Estimated by a model fitted to DFT

Within ML-estimated HSE06, Si on Sn's site next to interstitial Cl in rutile SnO2 (P42/mnm) (remark: shallow levels aren't counted) is found to have a charge-state transition level (3+/2+) referenced to the VBM of 0.17 eV.